Machine-learning estimates, not calculations

Task: estimate the ML-predicted r2SCAN+rVV10 result for body-centered tetragonal In(110) with a hexagonal TiSe(10-10) overlayer.
Answer: work of separation (WoS) 0.8 J m⁻²

Task: estimate the ML-predicted r2SCAN+rVV10 result for Im-3m Nb(110) on P2/c LuTaO4(010) (remark: this method failed a lab check: work of separation).
Answer: work of separation (WoS) 1.6 J m⁻²

Q: What does ML-predicted r2SCAN+rVV10 give for hexagonal Ni3N(0001) with an anti-ThCr2Si2-type Gd2BiO2(101) overlayer?
A: The work of separation (WoS) is 2 J m⁻².

Task: estimate the ML-predicted r2SCAN+rVV10 result for Fd-3m LiGa(100) on Fm-3m YSb(100).
Answer: work of separation (WoS) 1.1 J m⁻²

Task: estimate the ML-predicted r2SCAN+rVV10 result for orthorhombic BaI2(001) with a paraelectric BaAl2O4(0001) overlayer.
Answer: work of separation (WoS) 1 J m⁻²

Task: estimate the ML-predicted r2SCAN+rVV10 result for C2/m CoGe(110) on Pmn21 Cu2ZnSiS4(010) (remark: this method failed a lab check: work of separation).
Answer: work of separation (WoS) 1.2 J m⁻²

Task: estimate the ML-predicted r2SCAN+rVV10 result for tetragonal AgLaOS(001) with a hexagonal Zr5Al3C(10-10) overlayer (remark: this method failed a lab check: work of separation).
Answer: work of separation (WoS) 2.5 J m⁻²

Task: estimate the ML-predicted r2SCAN+rVV10 result for Ni(001) on TiAl-ended Ti3AlN(111) (antiperovskite structure) (remark: this method has passed no lab check, and failed one on pairs that react).
Answer: interfacial cleavage energy 5.1 J m⁻²

Task: estimate the ML-predicted r2SCAN+rVV10 result for cubic CeO2(110) with a hexagonal YB2(10-10) overlayer (remark: this method failed a lab check: work of separation).
Answer: work of separation (WoS) 3.6 J m⁻²

Task: estimate the ML-predicted r2SCAN+rVV10 result for tetragonal Dy2O2Te(101) with a hexagonal Ru(0001) overlayer (remark: this method failed a lab check: work of separation).
Answer: work of separation (WoS) 1.7 J m⁻²

Q: What does ML-predicted r2SCAN+rVV10 give for rhombohedral Ca2AsI(0001) with a hexagonal AuSn(10-10) overlayer (remark: this method failed a lab check: work of separation)?
A: The work of separation (WoS) is 0.2 J m⁻².

Q: What does ML-predicted r2SCAN+rVV10 give for Pm-3m TiRe(100) on Fm-3m SrO(100) (remark: this method failed a lab check: work of separation)?
A: The work of separation (WoS) is 1.3 J m⁻².

Q: What does ML-predicted r2SCAN+rVV10 give for cubic CaTe(100) with a hexagonal BaAgP(10-10) overlayer?
A: The work of separation (WoS) is 0.7 J m⁻².

Task: estimate the ML-predicted r2SCAN+rVV10 result for TiO2(112) [I4_1/amd] with a B2 ErMg(110) overlayer (remark: this method failed a lab check: work of separation).
Answer: work of separation (WoS) 2.7 J m⁻²

Q: What does ML-predicted r2SCAN+rVV10 give for cubic PdCu3(110) with a hexagonal MgB2(10-10) overlayer?
A: The work of separation (WoS) is 3.9 J m⁻².

Task: estimate the ML-predicted r2SCAN+rVV10 result for Cmcm FeAl6(100) on F-43m BP(110) (remark: this method failed a lab check: work of separation).
Answer: work of separation (WoS) 1.9 J m⁻²

Q: What does ML-predicted r2SCAN+rVV10 give for hexagonal Na3As(10-10) with an orthorhombic TlI(010) overlayer?
A: The work of separation (WoS) is 0.4 J m⁻².

Task: estimate the ML-predicted r2SCAN+rVV10 result for TaN(10-11) [P-62m] with a cubic LuRh2(100) overlayer.
Answer: work of separation (WoS) 3.4 J m⁻²

Task: estimate the ML-predicted r2SCAN+rVV10 result for Ag(111) on top of YOF(0001) (remark: this method failed a lab check: a work of adhesion's change between two substrates).
Answer: interfacial cleavage energy 0.5 J m⁻²

Q: What does ML-predicted r2SCAN+rVV10 give for Pm-3m TiIr3(111) on Pnma SrCaGe(001) (remark: this method failed a lab check: work of separation)?
A: The work of separation (WoS) is 2.5 J m⁻².

Task: estimate the ML-predicted r2SCAN+rVV10 result for Sr(111) on top of AlN(11−20) (remark: this method failed its lab check).
Answer: interfacial cleavage energy 1.4 J m⁻²

Task: estimate the ML-predicted r2SCAN+rVV10 result for orthorhombic ZnSiN2(010) with a bcc Li(110) overlayer (remark: this method failed a lab check: work of separation).
Answer: work of separation (WoS) 1.8 J m⁻²

Task: estimate the ML-predicted r2SCAN+rVV10 result for Al(001) on top of WO3(001) (remark: this method failed a lab check: a work of adhesion's change between two substrates).
Answer: interfacial cleavage energy 1.5 J m⁻²

Q: What does ML-predicted r2SCAN+rVV10 give for orthorhombic Sr2Sn(100) with an orthorhombic InGaN2(010) [wurtzite (10-10)] overlayer?
A: The work of separation (WoS) is 1.8 J m⁻².

Q: What does ML-predicted r2SCAN+rVV10 give for tetragonal Nb3Si2(100) with a cubic Co2MnGa(110) overlayer?
A: The work of separation (WoS) is 4 J m⁻².

Q: What does ML-predicted r2SCAN+rVV10 give for CdSb-type ZnAs(010) with a rhombohedral Bi2Te2Se(0001) overlayer?
A: The work of separation (WoS) is 0.3 J m⁻².

Task: estimate the ML-predicted r2SCAN+rVV10 result for tetragonal AgYTe2(001) with a hexagonal Zn(0001) overlayer (remark: this method failed a lab check: work of separation).
Answer: work of separation (WoS) 0.5 J m⁻²

Q: What does ML-predicted r2SCAN+rVV10 give for tetragonal Cu2ZnGeSe4(103) with a monoclinic Ca3V2O8(11-2) overlayer?
A: The work of separation (WoS) is 0.7 J m⁻².

Task: estimate the ML-predicted r2SCAN+rVV10 result for orthorhombic SrCaSi(001) with a TiSi2(001) [Fddd] overlayer (remark: this method failed a lab check: work of separation).
Answer: work of separation (WoS) 1.6 J m⁻²

Q: What does ML-predicted r2SCAN+rVV10 give for Imm2 Cu2SnTe3(101) on Fddd TiSi2(001)?
A: The work of separation (WoS) is 1.6 J m⁻².

Q: What does ML-predicted r2SCAN+rVV10 give for cubic LiBr(110) with a cubic ScPt(110) overlayer (remark: this method failed a lab check: work of separation)?
A: The work of separation (WoS) is 0.6 J m⁻².

Q: What does ML-predicted r2SCAN+rVV10 give for Fm-3m Co2FeAl(111) on P6222 NbSi2(0001)?
A: The work of separation (WoS) is 4.4 J m⁻².